Surrogate-model predictions

Task: estimate the estimated HSE06 result for Ca in place of one Hf atom next to a Ni interstitial in monoclinic HfO2 (remark: shallow levels aren't counted).
Answer: thermodynamic charge transition level (-1/-2) from the valence band 3.84 eV